{"compound": "Os(0001) on LaPO4(010) (monazite structure)", "method": "ML-r2SCAN+rVV10 with HSE06 band edges", "n-type Schottky barrier [eV]": 3.80}
{"compound": "MgF2(110) covered by Tl(0001)", "method": "ML-r2SCAN+rVV10 with HSE06 band edges", "n-type Schottky barrier [eV]": 2.09}
{"compound": "Pb(111) on Mg2SiO4(100) (olivine structure)", "method": "ML-r2SCAN+rVV10 with HSE06 band edges", "n-type Schottky barrier [eV]": 3.43}
{"compound": "CuZn(110) on YTaO4(010) (M′-fergusonite structure)", "method": "ML-r2SCAN+rVV10 with HSE06 band edges", "n-type Schottky barrier [eV]": 1.19}
{"compound": "BeAl2O4(101) covered by Pt(001)", "method": "ML-r2SCAN+rVV10 with HSE06 band edges", "n-type Schottky barrier [eV]": 5.23}
{"compound": "Al-terminated LiAlO2(101) covered by NiAl(110)", "method": "ML-r2SCAN+rVV10 with HSE06 band edges", "n-type Schottky barrier [eV]": 2.90}
{"compound": "Cu2O(111) covered by Ta(110)", "method": "ML-r2SCAN+rVV10 with HSE06 band edges", "n-type Schottky barrier [eV]": 0.89}
{"compound": "anatase-structured TiO2(101) covered by Sb(0001)", "method": "ML-r2SCAN+rVV10 with HSE06 band edges", "n-type Schottky barrier [eV]": 0.30}
{"compound": "CaTiO3(001) covered by Cu(001)", "method": "ML-r2SCAN+rVV10 with HSE06 band edges", "n-type Schottky barrier [eV]": 0.22}
{"compound": "Mg-terminated KMgF3(001) covered by Ta(110)", "method": "ML-r2SCAN+rVV10 with HSE06 band edges", "n-type Schottky barrier [eV]": 3.54}
{"compound": "AlF3(01−12) covered by Ca(001)", "method": "ML-r2SCAN+rVV10 with HSE06 band edges", "n-type Schottky barrier [eV]": 2.06}
{"compound": "Al(111) on MgCO3(10−14) (calcite structure)", "method": "ML-r2SCAN+rVV10 with HSE06 band edges", "n-type Schottky barrier [eV]": 2.08}
{"compound": "Pt(111) on PbWO4(001) (scheelite structure)", "method": "ML-r2SCAN+rVV10 with HSE06 band edges", "n-type Schottky barrier [eV]": 2.17}
{"compound": "Li2O(110) covered by Zn(0001)", "method": "ML-r2SCAN+rVV10 with HSE06 band edges", "n-type Schottky barrier [eV]": 3.31}
{"compound": "YTaO4(010) covered by Rh(001)", "method": "ML-r2SCAN+rVV10 with HSE06 band edges", "n-type Schottky barrier [eV]": 1.57}
{"compound": "CdF2(110) covered by Rh(001)", "method": "ML-r2SCAN+rVV10 with HSE06 band edges", "n-type Schottky barrier [eV]": 0.87}
{"compound": "Ta(110) on Sn-ended SrSnO3(010) (orthorhombic perovskite structure)", "method": "ML-r2SCAN+rVV10 with HSE06 band edges", "n-type Schottky barrier [eV]": 0.15}
{"compound": "Ti(0001) on SiO2(100) (rutile structure)", "method": "ML-r2SCAN+rVV10 with HSE06 band edges", "n-type Schottky barrier [eV]": 2.87}
{"compound": "Ag(111) on MoO3(100) (molybdite structure)", "method": "ML-r2SCAN+rVV10 with HSE06 band edges", "n-type Schottky barrier [eV]": 0.41}
{"compound": "Hf-terminated SrHfO3(101) covered by Cu(001)", "method": "ML-r2SCAN+rVV10 with HSE06 band edges", "n-type Schottky barrier [eV]": 2.47}
{"compound": "K-terminated KMgF3(001) covered by Ni(111)", "method": "ML-r2SCAN+rVV10 with HSE06 band edges", "n-type Schottky barrier [eV]": 5.68}
{"compound": "KBr(110) covered by Cu(111)", "method": "ML-r2SCAN+rVV10 with HSE06 band edges", "n-type Schottky barrier [eV]": 2.30}
{"compound": "Li2SiO3(100) covered by Re(0001)", "method": "ML-r2SCAN+rVV10 with HSE06 band edges", "n-type Schottky barrier [eV]": 3.11}
{"compound": "ZnF2(100) covered by Cu3Au(111)", "method": "ML-r2SCAN+rVV10 with HSE06 band edges", "n-type Schottky barrier [eV]": 1.51}